A fitted model's guesses

* BaAl2Se4 in I4/m: ML-HSE06 reflectance below the gap 0.144
* CaZnSe2 in Pmn21, No. 31: ML-HSE06 reflectance below the gap 0.152
* La4PdO8 in Cmmm: ML-HSE06 reflectance below the gap 0.141
* K2OF3 in Pm, No. 6: ML-HSE06 reflectance below the gap 0.0314
* FeCoTi2O6 in Cmmm: ML-r2SCAN+U and HSE06 reflectance below the gap 0.160
* Al2Ni2O5 in P4/mmm, No. 123: ML-HSE06 reflectance below the gap 0.106
* Cs3Ca4As5 in C2/m, No. 12: ML-r2SCAN reflectance below the gap 0.182
* Ba3PN in P63/mmc, No. 194: ML-HSE06 reflectance below the gap 0.226
* La2(SeO3)3 in P-1, No. 2: ML-HSE06 reflectance below the gap 0.085
* Tb3MoO6(BO3) in P63, No. 173: ML-r2SCAN reflectance below the gap 0.117
* AuN3O9 in C2/m, No. 12: ML-HSE06 reflectance below the gap 0.0665
* Li7AlN24 in P-31m: ML-HSE06 reflectance below the gap 0.0650